Machine-learning estimates, not calculations

{"compound": "film of platinum (001) on niobium disilicide (0001) (C40 structure)", "method": "ML-estimated r²SCAN+rVV10", "remark": "this method has passed no lab check, and failed one on pairs that react", "work of separation (WoS) [J/m^2]": 5.02}
{"compound": "cubic niobium monoxide (110) on top of rock-salt nickel oxide (100)", "method": "ML-estimated r²SCAN+rVV10", "remark": "this method failed a lab check: work of separation", "work of interfacial separation [J/m^2]": 1.33}
{"compound": "F-43m AlSb(110) on Pnma GdGaO3(001)", "method": "ML-estimated r²SCAN+rVV10", "work of interfacial separation [J/m^2]": 1.19}
{"compound": "monoclinic Ta₆S (001) on top of orthorhombic disilicon dinitride oxide (110)", "method": "ML-estimated r²SCAN+rVV10", "remark": "this method failed a lab check: work of separation", "work of interfacial separation [J/m^2]": 3.16}
{"compound": "Mg(0001) on HfSi(111) (FeB structure)", "method": "ML-estimated r²SCAN+rVV10", "remark": "this method has passed no lab check, and failed one on pairs that react", "work of separation (WoS) [J/m^2]": 1.86}
{"compound": "hexagonal ruthenium (101̄0) on top of NaCl-type lithium hydride (100)", "method": "ML-estimated r²SCAN+rVV10", "remark": "this method failed a lab check: work of separation", "work of interfacial separation [J/m^2]": 2.01}
{"compound": "NiAl(110) on SiO2(110) (rutile structure)", "method": "ML-estimated r²SCAN+rVV10", "remark": "this method failed a lab check: a work of adhesion's change between two substrates", "work of separation (WoS) [J/m^2]": 0.78}
{"compound": "hexagonal hafnium diboride (101̄1) on top of tetragonal titanium hydride (101)", "method": "ML-estimated r²SCAN+rVV10", "work of interfacial separation [J/m^2]": 2.73}